Compound; Symmetry; Functional; Average linear thermal expansivity at T = 300 K [×10⁻⁶ K⁻¹]
Ni2Te3; R-3c; ML-r2SCAN; 13.5